ML estimates (not first-principles results):

Task: estimate the ML-HSE06 with spin-orbit coupling result for ZnB4As4O in I-4.
Answer: predicted band gap 1.56 eV

Q: What does ML-HSE06 give for monoclinic CaO₈Sc₄Sr in P2₁?
A: The predicted band gap is 5.13 eV.

Q: What does ML-HSE06 give for NaLaEuH6 in P3?
A: The predicted band gap is 1.59 eV.

Q: What does ML-HSE06 give for tetragonal Ba₂F₂MgO₂ in I4/mmm?
A: The predicted band gap is 4.60 eV.